Surrogate-model predictions

Compound, Method, Remark, Work of separation [J/m²]
cubic ZrMo₂ (100)/cubic ScPt₃ (100) stack, estimated r2SCAN+rVV10, -, 5.08
rhombohedral KDyS₂ (101̄4)/monoclinic arsenic triselenide (010) stack, estimated r2SCAN+rVV10, -, 0.37
P63/mmc Cd(0001) on P63/mmc Sc2O2S(0001), estimated r2SCAN+rVV10, this method failed a lab check: work of separation, 0.44
Pm-3m CuAu3(100) on P4/nmm SnO(001), estimated r2SCAN+rVV10, this method failed a lab check: work of separation, 1.39
P63/m Nb3Te4(10-10) on P-43m Cu3TaSe4(100), estimated r2SCAN+rVV10, this method failed a lab check: work of separation, 0.85
hexagonal titanium (0001)/cubic TbMg (100) stack, estimated r2SCAN+rVV10, -, 2.86
tetragonal Mo₃B₂ (100)/orthorhombic AgCu₂PS₄ (010) stack, estimated r2SCAN+rVV10, this method failed a lab check: work of separation, 3.09
Pbcn V2C(110) on P3121 GaAsO4(01-12), estimated r2SCAN+rVV10, this method failed a lab check: work of separation, 3.68
zircon-type scandium phosphate (100) with a titanium aluminide (101) overlayer, estimated r2SCAN+rVV10, this method failed a lab check: a work of adhesion's change between two substrates, 0.88
cubic silver (110)/rhombohedral chromium triiodide (0001) stack, estimated r2SCAN+rVV10, this method failed a lab check: work of separation, 0.6
cubic niobium nitride (100)/orthorhombic titanium monoboride (101) stack, estimated r2SCAN+rVV10, -, 3.44
Fm-3m Ac(110) on Pm-3m HoRh(111), estimated r2SCAN+rVV10, -, 2.72
cubic ytterbium (100)/cubic palladium (111) stack, estimated r2SCAN+rVV10, -, 3.63
hexagonal cadmium (0001)/tungsten (111) (Im3̄m) stack, estimated r2SCAN+rVV10, -, 2.5
cubic erbium antimonide (100)/cubic rubidium fluoride (100) stack, estimated r2SCAN+rVV10, this method failed a lab check: work of separation, 0.4
silicon carbide (100) (F4̄3m)/tetragonal magnesium fluoride (100) stack, estimated r2SCAN+rVV10, -, 0.64
tungsten (100) (Im3̄m)/cubic zirconium dodecaboride (100) stack, estimated r2SCAN+rVV10, -, 5.28
P63/mmc Os(10-10) on Pm-3m TbZn(110), estimated r2SCAN+rVV10, -, 4.07
Pm-3m YbIn(110) on Fm-3m NaI(110), estimated r2SCAN+rVV10, this method failed a lab check: work of separation, 0.61
rhombohedral diyttrium carbide (101̄4)/cubic strontium oxide (100) stack, estimated r2SCAN+rVV10, this method failed a lab check: work of separation, 1.67
rhombohedral Ti₈C₅ (0001)/cubic SrMg (110) stack, estimated r2SCAN+rVV10, -, 2.28
cubic ErMg (111)/cubic NdZn (111) stack, estimated r2SCAN+rVV10, -, 2.7
orthorhombic AuSn₄ (001)/rhombohedral TlErS₂ (0001) stack, estimated r2SCAN+rVV10, this method failed a lab check: work of separation, 0.36
Pm-3n W(111) on P63/mmc LaSeF(0001), estimated r2SCAN+rVV10, this method failed a lab check: work of separation, 1.34
cubic LuRh₂ (100)/cubic TiRu (111) stack, estimated r2SCAN+rVV10, -, 4.33
cubic zirconium nitride (100)/hexagonal magnesium telluride (101̄0) stack, estimated r2SCAN+rVV10, this method failed a lab check: work of separation, 0.72
orthorhombic Cu₃Sn (001)/tetragonal diplatinum silicide (112) stack, estimated r2SCAN+rVV10, -, 2.58
tetragonal CuMnAs (100)/cubic lead telluride (110) stack, estimated r2SCAN+rVV10, this method failed a lab check: work of separation, 1.02
cubic SrMg (100)/cubic silver (111) stack, estimated r2SCAN+rVV10, -, 1.71
cubic TmIn₃ (100)/orthorhombic ruthenium diarsenide (101) stack, estimated r2SCAN+rVV10, this method failed a lab check: work of separation, 2.47
Cmcm TiSi2(021) on I4/mcm Nb5Si3(110), estimated r2SCAN+rVV10, -, 3.76
orthorhombic Ru₅Si₃ (010)/hexagonal aluminum diboride (101̄1) stack, estimated r2SCAN+rVV10, -, 3.52